Surrogate-model predictions for possibly hypothetical materials:

Q: What does ML-DFT-r2SCAN give for ordered Hf0.25Ti0.75O2 (space group P1)?
A: The largest shear thickness coupling k2 is 15.7 %.

Q: What does ML-DFT-PBEsol give for the chromium molybdenum carbide CrMo2C2 (space group R-3m)?
A: The states at Fermi level is 0.62 per eV per atom.

Task: estimate the ML-DFT-HSE06 result for Ge2 N2 Sr1 (space group R-3m).
Answer: estimated least direct gap with spin-orbit coupling 1.79 eV

Task: estimate the ML-DFT-r2SCAN result for Br5 H4 In4 N1 (space group P-4).
Answer: Debye temperature 150 K

Task: estimate the ML-r2SCAN+U result for the calcium copper ruthenium oxide Ca2CuRuO6 (space group I4/m).
Answer: resistivity times mean free path along worst axis 55 ×10⁻¹⁶ Ω m²

Task: estimate the ML-r2SCAN+rVV10, against HSE06's band edges result for an interstitial H atom (H_i) in cesium platinum selenide CsPt2Se3 (space group R-3m).
Answer: defect's deepest level, from the nearer band edge 0.74 eV

Task: estimate the ML-DFT-r2SCAN result for Pr2Hf2Rh3Au (space group Cmcm).
Answer: reflectance (dip in reflectance) 45.2 %

Q: What does ML-DFT-r2SCAN give for As1 B1 C2 V4 (space group I4/mmm)?
A: The absorption of a small sphere in water (400 to 700 nm) is 14.0 μm²/μm³.

Q: What does ML-DFT-r2SCAN give for Ti2Ni2InAs (space group I-42d)?
A: The largest shear d is 6.3 pC/N.

Q: What does ML-DFT-r2SCAN give for Ag1 As1 In2 Te2 (space group I-4m2)?
A: The Young's modulus is 46.2 GPa.

Task: estimate the ML-r2SCAN+rVV10 with HSE06 band edges result for Ca replacing Na (Ca_Na) in Ac1 In1 K1 Na1 S4 (space group P-1) (in the growth that favours it most) (remark: further charges may be stable).
Answer: formation energy with Fermi level at valence band top (charge -1) 4.39 eV

Q: What does ML-DFT-r2SCAN give for the Y-Mn-Rh compound Y3MnRh8 (space group R3m)?
A: The longitudinal sound speed is 5.21 km/s.

Task: estimate the ML-DFT-r2SCAN result for the Sr-Al-Ni-Ag compound SrAlNi2Ag2 (space group P3m1).
Answer: absorption of a small sphere in water (400 to 700 nm) 24.7 μm²/μm³

Q: What does ML-DFT-r2SCAN give for the Ca-Co-In compound CaCoIn4 (space group Immm)?
A: The lowest plasmon is 12.1 eV.

Task: estimate the ML-r2SCAN + spin-orbit coupling result for the potassium copper bromide K2CuBr4 (space group P2_1/m).
Answer: r2SCAN gap with the coupling 0.66 eV

Task: estimate the ML-DFT-r2SCAN result for BaB2Se4 (space group P21/c) (at 300 K).
Answer: lattice thermal conductivity 1.30 W/(m K)